RbBa4Sb3O in I4/mcm; ML-r2SCAN+rVV10 and r2SCAN; polaron-renormalised hole mass 1.59 m0
Rb4O3 in P21/m; ML-r2SCAN+rVV10 and r2SCAN; polaron-renormalised hole mass 17.0 m0
Li4Sr3Ge2N6 in #12; ML-DFT (r2SCAN); polaron-renormalised hole mass 2.51 m0
LiReO4 in #152; ML-DFT (r2SCAN); polaron-renormalised hole mass 18.0 m0
Cd6TeSe2S3 in #2; ML-r2SCAN+rVV10 and r2SCAN; polaron-renormalised hole mass 0.67 m0
Ge6H12ReN8O8 in P-1; ML-r2SCAN+rVV10 and r2SCAN; polaron-renormalised hole mass 12.9 m0
LiScTe2 in #146; ML-r2SCAN+rVV10 and r2SCAN; polaron-renormalised hole mass 0.40 m0
Li2Sc2Al2Te4Se3 in #1; ML-r2SCAN+rVV10 and r2SCAN; polaron-renormalised hole mass 0.69 m0
Lu2ScGa3Te9 in #157; ML-DFT (r2SCAN); polaron-renormalised hole mass 0.70 m0
NdBi3O6 in R-3; ML-DFT (r2SCAN); polaron-renormalised hole mass 4.8 m0
Dy2S3 in #44; ML-r2SCAN+rVV10 and r2SCAN; polaron-renormalised hole mass 1.04 m0
Ca2Bi2O2S3 in #12; ML-r2SCAN+rVV10 and r2SCAN; polaron-renormalised hole mass 0.60 m0